Approximate values: calculated results with some random noise added.

For vacancy-mediated zirconium diffusion on the copper sublattice in fcc Cu, the solute–vacancy pair binding energy (negative = repulsive) at the approximate r²SCAN level of theory is 0.4 eV.
Based on approximate HSE, the highest transition-state energy among solute hops for Cl migration by the vacancy mechanism in ZrSiO4 (I41/amd, zircon-type, on O's site, paired with a vacancy of O, charge +1) (remark: At the highest saddle the closed shell isn't the lowest electronic state) is estimated at about 4.2 eV.
Next is a phosphorus–phosphorus defect pair (P_In–P_In) in zinc-blende InP (F-43m), where approximate HSE puts the metastable (+2/+1) defect level below the bottom of the conduction band at 0.19 eV.
At the approximate r²SCAN level, the E_bind (Cd_Ga[-1] + S_N[+1] ⇌ (Cd_Ga-S_N)[0], > 0 is attractive) for a sulfur–cadmium defect pair (S_N–Cd_Ga) in wurtzite GaN (P63mc) is about 0.82 eV.
For a fluorine–fluorine defect pair (F_i–F_O) in alpha-quartz O2Si (P3221), the metastable (-1/-2) defect level below the bottom of the conduction band expected from approximate HSE is about 1.5 eV.
The entry for an interfacial Cd impurity occupying the Al, Ga or In site in the In0.5Al0.5P-on-In0.5Ga0.5P(001) heterostructure (impurity sheet density 1.55×10¹⁴ cm⁻²) records the approximate r²SCAN energy for Al-site substitution in the In0.5Al0.5P interior with respect to the main interfacial site as about 0.2 eV.
Our approximate HSE estimate of the E_bind (p-type limit, E_F = E_v, > 0 is attractive) for a magnesium–hafnium defect pair (Mg_Zn–Hf_In) in GaInO4Zn (P2/m, alloy in an ordered configuration) is 0.1 eV.
Going by approximate HSE, the metastable (+1/0) defect level above the top of the valence band for interstitial H next to interstitial O in monoclinic ZrO2 (P21/c) should be about 1.9 eV.
